Estimates for ideal, clean interfaces

Formula	Functional	Remark	Work of interfacial separation [J/m^2]
trivanadium silicide (100) deposited on sodium iodide (100)	estimated r2SCAN+rVV10	this method failed a lab check: work of separation	1
tetragonal molybdenum dioxide (001) deposited on Nb5Se4(100)	estimated r2SCAN+rVV10	-	0.8
P4/mmm CoPt(001) on Fm-3m MgS(100)	estimated r2SCAN+rVV10	this method failed a lab check: work of separation	1.7
Zr5Te4(110) deposited on TiTc(111)	estimated r2SCAN+rVV10	-	2.2
cesium dichloroiodide (12-32) deposited on calcium orthogermanate (100)	estimated r2SCAN+rVV10	-	0.5
arsenic triselenide (010) deposited on cubic germanium telluride (100)	estimated r2SCAN+rVV10	-	0.3
zirconium disilicide (010) deposited on Cu6Sn5(001)	estimated r2SCAN+rVV10	-	2.6
Cmcm ScSi(010) on Pmmn Ag3Sn(001)	estimated r2SCAN+rVV10	-	1.7